Approximate values: calculated results with some random noise added.

For substitutional Se on the As or P site at the In0.5Ga0.5P/GaAs(001) heterointerface (impurity sheet density 1.56×10¹⁴ cm⁻²), the segregation energy from bulk GaAs expected from approximate r2SCAN is -0.2 eV.
Our approximate r²SCAN (VASP, relaxed, force limit: 0.01) estimate of the segregation energy with respect to a bulk site for Ga for Si in plane 4 (site 1, with 2 Ge and 2 Si as neighbours) at a contact of amorphous Ti0.50(Si,Ge)0.50 on Si0.5Ge0.5, sample 14 is -0.3 eV.
Note that the approximate r2SCAN binding energy of the complex (isolated defects minus complex) for (N(O)–Sr(La))^6+ from N(O)^7+ + Sr(La)^- for the Sr(La)–N(O) pair in A-type lanthana (remark: N_O–Sr_La(+6) may not be converged; the host may rearrange around N_O(+7); N_O(+7) may not be converged) is about 1.23 eV.
For the N(O)–C(O) pair in α-quartz silicon dioxide (P3221, trigonal) (remark: C_O–N_O(-3) may not be converged), we find the approximate r2SCAN metastable (2-/3-) charge transition level above the VBM to be 5.5 eV.
We consider the V(N)–B(Al) pair in aluminum nitride (remark: B_Al–v_N can rearrange into a lower defect), for which the approximate PBE0 (+/0) charge transition level above the VBM is 4.85 eV.
Method: approximate HSE06; property: binding energy of the complex (isolated defects minus complex) for neutral defects; structure: the Ta(Zr)–Hf(Zr) pair in baddeleyite (zirconium dioxide); value: 0.35 eV.
Method: approximate r²SCAN+rVV10 with HSE06 band edges; property: Ec(film) - Ec(substrate); structure: the tetragonal Ba2ZnN2(110)/SiC(110) [F-43m] interface; value: -0.39 eV.
The predicted binding energy of the complex (isolated defects minus complex) for neutral defects for the Al(Ge)–Al(Ge) pair in argutite (germania), using approximate HSE06, is about 0.1 eV.
With approximate HSE06, the binding energy of the complex (isolated defects minus complex) for neutral defects for the Si(B)–Si(B) pair in cubic boron nitride is 3.01 eV.
Next is the V(O)–As(Ge) pair in tetragonal germania, where approximate HSE06 puts the metastable (+/0) charge transition level above the VBM at 3.58 eV.
For In0.6875Al0.3125P/ZnS0.125Se0.875 on GaAs(110), the Ev(first layer) - Ev(second layer) at the approximate HSE06 with spin–orbit coupling level of theory is 0.4 eV.
For the Ev(first layer) - Ev(second layer) of the In0.0625Al0.9375Sb/In0.6875Al0.3125As0.5625Sb0.4375 interface, strained to GaSb (001), approximate HSE06 with spin–orbit coupling yields about 0.16 eV.
Method: approximate r2SCAN; property: binding energy of the complex (isolated defects minus complex) for (Fe(Ga)–V(N))^0 from Fe(Ga)^- + V(N)^+; structure: the V(N)–Fe(Ga) pair in gallium(III) nitride; value: about 1.51 eV.
We report the approximate r²SCAN+rVV10 with HSE06 band edges Ev(bottom layer) - Ev(top layer) for SnSe on BiOI (remark: unreliable, as it has next to no gap; this method failed a lab check: barrier for holes) as about -1.95 eV.
The short answer is that the approximate HSE06 with spin–orbit coupling Ec(second layer) - Ec(first layer) for the InAs0.3125P0.6875/InP interface, strained to InP (001) is about 0.0 eV.
What does approximate r2SCAN give for the 3D migration barrier of N migration by the interstitial mechanism in Sc2O3 (Ia-3, bixbyite, charge -3) (remark: In r2SCAN a form with the displaced host atom further from the guest, or the host further rearranged, lies up to 0.3 eV below the lowest compact form)? about 2.07 eV.
